Estimated by a model fitted to DFT

Compound & Theory & Remark & Interfacial work of separation [J m-2] \\
\hline
film of R$\bar{3}$m Y$_2$C(0001) on P4/mcc NbTe$_4$(100) & ML-predicted r2SCAN+rVV10 & - & 2.2 \\
R-3 Ba2BiSbO6(11-20) on F-43m HoNiSb(110) & ML-predicted r2SCAN+rVV10 & - & 2 \\
film of F$\bar{4}$3m BN(110) on R$\bar{3}$c LaAlO$_3$(01$\bar{1}$2) & ML-predicted r2SCAN+rVV10 & - & 1.3 \\
Ir(001) in contact with TeO$_2$(101) & ML-predicted r2SCAN+rVV10 & this method failed a lab check: a work of adhesion's change between two substrates & 1.5 \\
film of Im$\bar{3}$m Li(100) on P4mm BaTiO$_3$(100) & ML-predicted r2SCAN+rVV10 & this method failed a lab check: work of separation & 1.7 \\
film of Pm$\bar{3}$m CuAu$_3$(111) on Fm$\bar{3}$m Ir(111) & ML-predicted r2SCAN+rVV10 & - & 3.3 \\
Pb(001) in contact with B-terminated AlB$_2$(0001) & ML-predicted r2SCAN+rVV10 & this method has passed no lab check, and failed one on pairs that react & 1.3 \\
I4/mcm Cr5B3(112) on P63/mmc Pm(0001) & ML-predicted r2SCAN+rVV10 & - & 3.7 \\
film of I$\bar{4}$3d Cu$_{15}$Si$_4$(100) on P4$_2$/mnm ZnF$_2$(100) & ML-predicted r2SCAN+rVV10 & this method failed a lab check: work of separation & 0.8 \\
film of I4/mcm Hf$_2$Si(211) on P6/mmm YSi$_2$(11$\bar{2}$0) & ML-predicted r2SCAN+rVV10 & - & 2.6 \\
film of P6$_3$/mmc Zr$_3$Al$_3$C$_5$(0001) on Im$\bar{3}$m Mo(110) & ML-predicted r2SCAN+rVV10 & - & 3.3 \\
film of I4$_1$/amd YSi$_2$(101) on Pmn2$_1$ Cu$_2$ZnSiS$_4$(110) & ML-predicted r2SCAN+rVV10 & this method failed a lab check: work of separation & 1.1 \\